IIRC the ML-estimated enthalpy of formation of TlIO₄ is around -0.57 eV atom⁻¹.
Reminder to self: ML-estimated ΔH_f of Pr0.01Sm0.99CoO2.982 = -2.64 eV/atom.
Table 1. Selected properties of Be3Bi2 [P-3m1]. ML-estimated formation enthalpy: 0.12 eV/atom
The reference value for the ML-estimated enthalpy of formation of P₅Ir₃ is -0.73 eV/atom.